Estimates from a network trained on simulations for possibly hypothetical materials (not calculations):

| crystal | symmetry | system | theory | heat of solution from its element [eV] |
|---|---|---|---|---|
| Sn | I41/amd | single scandium impurity atom | ML-r2SCAN | -0.62 |
| U | P63/mmc | dilute Ti solute | ML-r2SCAN | -0.06 |
| face-centered cubic Pd | - | single niobium impurity atom | ML-r2SCAN | -2.61 |
| Ta | Im-3m | dilute Ag solute | ML-r2SCAN | 1.00 |